Approximate values: calculated results with some random noise added.

The predicted conduction-band edge of MoS2 above that of ZnSnF6 for R3m MoS2(0001) on R-3 ZnSnF6(01-12), using approximate r2SCAN+rVV10 with HSE06 band edges, is about 0.9 eV.
Evaluating the (+1/+2) double donor level below the conduction band for F on O's site next to a vacancy of O in rhombohedral LaAlO3 (R-3c) with approximate HSE gives 1.36 eV.
Based on approximate r2SCAN+rVV10 with HSE06 band edges, the valence-band edge of BN above that of MoS2 for P63/mmc BN(0001) on P63/mmc MoS2(0001) is estimated at -0.98 eV.
Note that the approximate r2SCAN (VASP, relaxed, k points: 4) dopant segregation energy referenced to the bulk for sample 1 of silicon contacted by amorphous Co0.50Si0.50 with the Si atom at site 2 of plane 1 (adjacent to 3 Co and 4 Si) replaced by Ga is about -0.58 eV.
The approximate r²SCAN functional places the E(d = 4.62 Å) − E(nearest pair) for q = -2 (lowest found) for La on Zr's site next to N on O's site in HfZrO4 (Pc, an ordered alloy) at about -0.3 eV.
For the migration barrier in the (0 0 1) plane for B migration by the vacancy mechanism in YOF (R-3m, rhombohedral, on Y's site, paired with a vacancy of Y, charge -3) (remark: The lowest form's or the saddle's largest moves, in the smaller cell and then in HSE06, add up to over 0.8 Å, so HSE06's value is less sure), the approximate HSE value is 2.7 eV.
The migration barrier in the (0 0 1) plane obtained with approximate r²SCAN for Cr_i diffusion in 4H-silicon carbide (charge state 0) (remark: At the highest saddle the closed shell isn't the lowest electronic state; If the spin changes on the way, to 2 unpaired electrons, the barrier in r2SCAN in the smaller cell could be as low as 3.01 eV; If the spin changes on the way, to 4 unpaired electrons, the barrier in r2SCAN could be as low as 2.60 eV; If the spin changes on the way, to 4 unpaired electrons, the barrier in HSE06 could be as low as 2.50 eV) is 3.1 eV.
